These calculated values have been blurred a little, so none is exact

Crystal, Space group, System, Method, Result
polar orthorhombic HfO2, Pca2_1, complex of an Al atom occupying a Hf lattice site and a Sr atom occupying a Hf lattice site (AlHf–SrHf), approximate hybrid DFT (HSE06), E_bind (> 0 is attractive) for Al_Hf (q = -1) + Sr_Hf (q = -2) → (Al_Hf-Sr_Hf) (q = -3) 0.11 eV
alpha-Al2O3, R-3c, Ca on Al's site next to a vacancy of O, approximate hybrid DFT (HSE06), E_bind (> 0 is attractive) for Ca_Al (q = -1) + v_O (q = +2) → (Ca_Al-v_O) (q = +1) 2.04 eV